# Learned estimates of DFT results for real and hypothetical materials

ML-r²SCAN predicts that the point defect V(In)⁰ in GdIn3O6 (#24) (In-rich limit) has a formation energy of 8.33 eV.
ML-r²SCAN gives the point defect V(N)⁰ in CaZnSnN2 (#61) (N-rich limit) a formation energy of 1.71 eV.
ML-r²SCAN gives the point defect V(Ru)⁰ in Sc3Ru (#62) (Ru-rich limit) a formation energy of 2.33 eV.
ML-r²SCAN+U predicts that a neutral Fe vacancy in Li5Fe5Cl13 (P4/m) (Fe-rich) has a formation energy of 0.94 eV.
ML-HSE06+D3 predicts that the point defect V(Se)⁰ in Ga2Se5 (#87) (Se-rich limit) has a formation energy of 1.81 eV.
ML-r²SCAN+U predicts that the point defect V(O)⁰ in Cs16PbTi15O40 (#8) (O-rich limit) has a formation energy of 1.09 eV.
ML-r²SCAN gives the point defect V(Pt)⁰ in Y2Pt (#62) (Pt-rich limit) a formation energy of 3.85 eV.
ML-r²SCAN gives the point defect V(O)⁰ in BaAl2O4 (#66) (O-rich limit) a formation energy of 6.54 eV.
ML-r²SCAN+U gives a neutral Se vacancy in Li3VSe4 (I-42m) (Se-rich) a formation energy of 2.56 eV.
ML-r²SCAN predicts that the point defect V(Se)⁰ in AgYMo6Se8 (#1) (Se-rich limit) has a formation energy of 2.91 eV.
ML-r²SCAN predicts that the point defect V(Zn)⁰ in Mo2Ni9Zn (#123) (Zn-rich limit) has a formation energy of 1.75 eV.
ML-r²SCAN predicts that the point defect V(Ag)⁰ in SrAg2Sn2 (#139) (Ag-rich limit) has a formation energy of 0.65 eV.
ML-r²SCAN gives the point defect V(Ag)⁰ in Ag4Au3 (#227) (Ag-rich limit) a formation energy of 0.65 eV.
ML-r²SCAN gives a neutral In vacancy in Rh2In5 (C2/m) (In-rich) a formation energy of 1.23 eV.
ML-r²SCANh predicts that the point defect V(S)⁰ in K4Ce3Y2Np4Tl2S18 (#123) (S-rich limit) has a formation energy of 3.29 eV.
ML-r²SCAN+U predicts that the point defect V(Li)⁰ in LiNiGeO4 (#74) (Li-rich limit) has a formation energy of 4.57 eV.